Approximate values: calculated results with some random noise added.

The approximate r2SCAN with HSE06 band edges functional places the n-SBH for the ErGa3/3C-SiC(110) interface (remark: this method failed its lab check; 4f levels left out) at 0.07 eV.
The n-SBH obtained with approximate r2SCAN+rVV10 with HSE06 band edges for LiTaO3(11−20) covered by In(101) is about 1.2 eV.
For a system consisting of the ScP/3C-SiC(110) interface (remark: this method failed its lab check), the approximate r2SCAN with HSE06 band edges n-SBH is about 0.64 eV.
System: the YRh2/BeTe(001) interface (remark: this method failed its lab check); functional: approximate r2SCAN with HSE06 band edges; n-SBH: about 1.24 eV.
